Values estimated by a neural network:

When the Re(0001)–single-layer ZrNCl interface is calculated with ML-r²SCAN+rVV10, the rigid work of separation is 0.45 J m⁻².